Crystal & Space group & System & Functional & Remark & Result \\
\hline
Pt2SbSe & R3m & - & ML-r²SCAN+rVV10 & - & ω_p 6.01 eV \\
orthorhombic Cu3IrH6 & #62 & - & ML-r2SCAN meta-GGA & - & low-frequency dielectric constant 16.4 \\
c-BN (110) covered by rhombohedral InF3 (10-14) & - & - & ML-r²SCAN+rVV10 with HSE06 band edges & - & valence band lineup (InF3 measured from BN) -3.53 eV \\
monoclinic Sr2FeTaO6 & #14 & - & ML-r²SCAN+U & without LO-TO splitting & top zone-centre optical mode 846 cm^-1 \\
Bi2Se3 monolayer/Rh (111) interface & - & - & ML-r²SCAN+rVV10 with HSE06 band edges & this method failed a lab check & Schottky barrier to the conduction band -0.66 eV \\
hexagonal NbAu2 (10-10) on top of cubic PtAl (110) & - & - & ML-r²SCAN+rVV10 & this method failed a lab check & work of separation W_sep 4.07 J/m² \\
amorphous As61Y26Ta13 oxide & - & - & ML-r2SCAN meta-GGA & a learned potential made the glass & estimated band gap including tail states 3.65 eV \\
triclinic RbSrP3O9 & #2 & - & ML-r2SCAN meta-GGA & without LO-TO splitting & top zone-centre optical mode 1304 cm^-1 \\
amorphous S49Te15Zr36 & - & - & ML-r2SCAN meta-GGA & a learned potential made the glass & static relative permittivity 22.7 \\
monoclinic Sr2CaAl2As4 & #12 & calcium-on-strontium antisite defect, in the growth regime where the defect forms most readily & ML-r²SCAN+rVV10 with HSE06 band edges & further charges may be stable & formation energy with the Fermi level at midgap 0.16 eV \\
AlGaN (Al fraction 0.75)/In0.125Al0.625Ga0.25N heterostructure, strained to AlN (0001) & - & - & ML-HSE06 + spin-orbit coupling & this method failed a lab check & conduction band lineup (In0.125Al0.625Ga0.25N measured from Al0.75Ga0.25N) -0.73 eV \\
cubic Sr2BiInO6 & #225 & - & ML-HSE06 hybrid DFT & - & ion-clamped dielectric constant 4.28 \\